Estimates, from a fitted model

For each compound: ML-estimated direct gap [electron volts]; ML-estimated bulk modulus [gigapascals]
Li2PtO2 (lithium platinum oxide): 3.03 98
Sn0.8In0.2S: 1.46 35.8
Mg2.7Sr0.3N2 (magnesium strontium nitride) (Ia-3): 3.25 114
InC7Cl7: 3.96 10.1
La0.48S3Bi1.52: 1.36 49.0
Cu0.85Ba0.15SiO3: 3.03 73
Al2Tl2SeS3: 2.25 31.7
SrDy0.98Er0.02CuSe3: 2.23 52